Estimates from a network trained on simulations for materials that may not exist (not first-principles results)

| compound | symmetry | case | method | remark | result |
|---|---|---|---|---|---|
| CuH2Mo4O14 (001) surface | P2_1/c | from the bulk band edges | ML-r2SCAN+rVV10 | - | ionization energy 8.1 eV |
| Ir(100)–ML HfS2 interface | - | - | ML-r2SCAN+rVV10 with HSE06 band edges | this method failed a lab check | n-SBH 0.7 eV |
| Fe2RhGa (110) surface | P4/mmm | - | ML-r2SCAN | - | electron work function 4.5 eV |
| HgBe2H6 (11-3) surface | C2/c | - | ML-r2SCAN | - | surface energy per unit area 0.2 J m-2 |
| Sm3Zr4IrRh4 | C2/m | - | ML-r2SCAN | - | plasma energy 2.9 eV |
| CuSCN | P63mc | F on S's site | an ML model of the study of a defect (r2SCAN, against HSE06's band edges) | further charges may be stable | E_form (mid-gap Fermi level, growth conditions favoring the defect) 1.0 eV |
| ScCuP | Pnma | - | ML-r2SCAN | - | bulk elastic modulus 129 GPa |
| TaN(110)–ML GeS interface | - | - | ML-r2SCAN+rVV10 | - | unrelaxed work of adhesion 4.0 J m-2 |
| TiC(100)–ML InSe interface | - | - | ML-r2SCAN+rVV10 with HSE06 band edges | this method failed a lab check | n-SBH 0.5 eV |
| ScAu2Zn2 | P21/m | - | ML-r2SCAN | - | predicted E_gap 0.0 eV |
| Ni4Co4RhS8 | F-43m | - | ML-r2SCAN | - | modulus of rigidity (G) 51 GPa |
| Sr2Ca5Ag2 | Cmce | - | ML-r2SCAN | - | predicted E_gap 0.0 eV |
| film of W3Hf on HfO2, with 7 interfacial O atoms per nm² | - | - | ML-r2SCAN | a learned potential made the glass | unrelaxed W_sep 3.3 J m-2 |
| Ge12Se86Si2 glass | - | - | ML-HSE06 | a learned potential made the glass | predicted E_g excluding tail states 2.3 eV |
| CuZn(110) bonded to SrHfO3(001) | - | - | ML-r2SCAN+rVV10 | this method failed a lab check | work of separation 1.1 J m-2 |
| ScCo8 | I4/mmm | Co_Sc–Sc_Co double antisite, charge: 0 | ML-r2SCAN+rVV10 | - | antisite pair formation energy (nearby sites) 0.3 eV |
| CaF2 | Pnma | Li on Ca's site | ML-r2SCAN with HSE06 band edges | further charges may be stable | (0/-1) defect level above the top of the valence band 2.3 eV |
| SrCdSn2As4 | I-4 | - | ML-r2SCAN and r2SCAN+rVV10 | - | high-frequency dielectric constant ε_∞ 13 |
| Al0.3125Ga0.6875P0.8125Sb0.1875/AlxGa1−xAs (x = 0.9375) interface on GaAs(001) | - | - | ML-HSE06 + SOC | this method failed a lab check | conduction band offset of the second layer with respect to the first layer 0.0 eV |
| Ni(001) bonded to BaO-terminated BaZrO3(001) | - | - | ML-r2SCAN+rVV10 with HSE06 band edges | - | n-SBH 1.6 eV |
| Zn11Si2As22P | Pm-3m | - | ML-r2SCAN | - | plasma energy 2.4 eV |
| AgInTi2O6 | I4mm | - | ML-r2SCAN | - | m_e* 0.9 m0 |
| Im-3m Na(110) on Pnma NiGe(101), fit 4 | - | - | ML-r2SCAN+rVV10 | this method failed a lab check | work of separation 1.5 J m-2 |
| LaBi2O5 | Pbca | - | ML-r2SCAN | - | m_e* 1.0 m0 |